- Ag₀.₅K₀.₅NbO₃–YLu₀.₇₅Ga₀.₂₅O₃ heterointerface, pseudomorphic on CaTiO₃(001): an ML model of a dielectric-dependent hybrid+SOC (remark: this method failed a lab check) CBO (YGa₀.₂₅Lu₀.₇₅O₃ − K₀.₅Ag₀.₅NbO₃) 3.54 eV
- β-Al0.5In0.5GaO3/β-Al0.25In0.25Ga1.5O3 on β-Al0.25Ga1.75O3(−201): an ML model of a dielectric-dependent hybrid+SOC (remark: this method failed a lab check) CBO (β-Al₀.₂₅In₀.₂₅Ga₁.₅O₃ − β-Al₀.₅In₀.₅GaO₃) 0.03 eV
- LaAl0.25Sc0.75O3/SrSnO3 on PbSnO3(001): an ML model of a dielectric-dependent hybrid+SOC (remark: this method failed a lab check) CBO (SrSnO₃ − LaAl₀.₂₅Sc₀.₇₅O₃) -2.64 eV
- SrSnO₃–SrSn₀.₅Hf₀.₅O₃ heterointerface, pseudomorphic on KTaO₃(001): an ML model of a dielectric-dependent hybrid+SOC (remark: this method failed a lab check) CBO (SrHf₀.₅Sn₀.₅O₃ − SrSnO₃) 2.45 eV
- LaSc₀.₂₅Ga₀.₇₅O₃–SrHfO₃ heterointerface, pseudomorphic on PbHfO₃(001): an ML model of a dielectric-dependent hybrid+SOC (remark: this method failed a lab check) CBO (SrHfO₃ − LaGa₀.₇₅Sc₀.₂₅O₃) -0.12 eV
- BaTiO₃–YInO₃ heterointerface, pseudomorphic on LaAl₀.₇₅Ga₀.₂₅O₃(001): an ML model of a dielectric-dependent hybrid+SOC (remark: this method failed a lab check) CBO (YInO₃ − BaTiO₃) 1.67 eV
- CaZrO₃–Ag₀.₅K₀.₅TaO₃ heterointerface, pseudomorphic on AgSbO₃(001): an ML model of a dielectric-dependent hybrid+SOC (remark: this method failed a lab check) CBO (K₀.₅Ag₀.₅TaO₃ − CaZrO₃) -2.06 eV
- YScO₃–Sr₀.₅Ba₀.₅TiO₃ heterointerface, pseudomorphic on Ca₀.₅Pb₀.₅HfO₃(001): an ML model of a dielectric-dependent hybrid+SOC (remark: this method failed a lab check) CBO (Ba₀.₅Sr₀.₅TiO₃ − YScO₃) -2.98 eV
- NaSb₀.₅Ta₀.₅O₃–YIn₀.₇₅Sc₀.₂₅O₃ heterointerface, pseudomorphic on NdGaO₃(001): an ML model of a dielectric-dependent hybrid+SOC (remark: this method failed a lab check) CBO (YSc₀.₂₅In₀.₇₅O₃ − NaTa₀.₅Sb₀.₅O₃) 0.86 eV
- Ba0.5Sr0.5ZrO3/KTaO3 on KNb0.25Sb0.75O3(001): an ML model of a dielectric-dependent hybrid+SOC (remark: this method failed a lab check) CBO (KTaO₃ − Ba₀.₅Sr₀.₅ZrO₃) -1.56 eV
- β-Ga₁.₂₅Al₀.₇₅O₃–β-Al₀.₂₅In₀.₂₅Ga₁.₅O₃ heterointerface, pseudomorphic on β-In₀.₂₅Ga₁.₇₅O₃(2̄01): an ML model of a dielectric-dependent hybrid+SOC (remark: this method failed a lab check) CBO (β-Al₀.₂₅In₀.₂₅Ga₁.₅O₃ − β-Al₀.₇₅Ga₁.₂₅O₃) -0.41 eV
- β-Al₀.₅In₀.₂₅Ga₁.₂₅O₃–β-Ga₀.₅Al₁.₅O₃ heterointerface, pseudomorphic on β-Al₀.₂₅Ga₁.₇₅O₃(001): an ML model of a dielectric-dependent hybrid+SOC (remark: this method failed a lab check) CBO (β-Al₁.₅Ga₀.₅O₃ − β-Al₀.₅In₀.₂₅Ga₁.₂₅O₃) 1.11 eV
- β-Al0.25In0.5Ga1.25O3/β-Al1.25In0.25Ga0.5O3 on β-AlIn0.5Ga0.5O3(−201): an ML model of a dielectric-dependent hybrid+SOC (remark: this method failed a lab check) CBO (β-Al₁.₂₅In₀.₂₅Ga₀.₅O₃ − β-Al₀.₂₅In₀.₅Ga₁.₂₅O₃) 0.68 eV
- β-Ga2O3/β-AlGaO3 on β-AlIn0.25Ga0.75O3(010): an ML model of a dielectric-dependent hybrid+SOC (remark: this method failed a lab check) CBO (β-AlGaO₃ − β-Ga₂O₃) 1.11 eV
- β-Ga₀.₅Al₁.₅O₃–β-Al₁.₂₅In₀.₂₅Ga₀.₅O₃ heterointerface, pseudomorphic on β-Ga₂O₃(2̄01): an ML model of a dielectric-dependent hybrid+SOC (remark: this method failed a lab check) CBO (β-Al₁.₂₅In₀.₂₅Ga₀.₅O₃ − β-Al₁.₅Ga₀.₅O₃) -0.42 eV
- CaGe₀.₅Ti₀.₅O₃–Ag₀.₅K₀.₅TaO₃ heterointerface, pseudomorphic on AgTaO₃(001): an ML model of a dielectric-dependent hybrid+SOC (remark: this method failed a lab check) CBO (K₀.₅Ag₀.₅TaO₃ − CaTi₀.₅Ge₀.₅O₃) -0.88 eV